Neural-network predictions for materials that may not exist (not first-principles results):

Formula & Space group & Theory & Elastic constant (C12) [GPa] \\
\hline
Mg2PdCuGa4 & Amm2 & ML-r2SCAN meta-GGA & 76 \\
Cu3 Ni1 S4 & P2/m & ML-r²SCAN+U & 64 \\
B2 C1 Pt2 Sr1 & I4/mmm & ML-r2SCAN meta-GGA & 157 \\
Cd1 Mg1 S8 Y16 & Pmm2 & ML-r²SCAN+rVV10 & 50 \\
K1 P2 S6 Sb1 & P2/m & ML-r²SCAN+rVV10 and r²SCAN & 10 \\
HfIrPtSc & I-4m2 & ML-r2SCAN meta-GGA & 165 \\
KCl & Fm-3m & ML-r²SCAN+rVV10 & 7 \\
Ge1 Li6 Sn2 & P$\bar{6}$2m & ML-r2SCAN meta-GGA & 16 \\
Si4 W1 & Im$\bar{3}$m & ML-r2SCAN meta-GGA & 97 \\
Zr2NiAl & P-1 & ML-r2SCAN meta-GGA & 100 \\
Cu3 F1 Pt3 Ru4 Sn1 Ta4 & P1 & ML-r2SCAN meta-GGA & 181 \\
Mg1 Rh1 Sm1 & P4/mmm & ML-r2SCAN meta-GGA & 56 \\
Ni5 Ta6 & Immm & ML-r2SCAN meta-GGA & 182 \\
Mn1 O6 Sc1 Sn1 & P312 & ML-r²SCAN+U & 160 \\
Ca5Au2O8 & I4/mmm & ML-r2SCAN meta-GGA & 113 \\
Ir4 Ti1 W3 & P4/mmm & ML-r2SCAN meta-GGA & 151 \\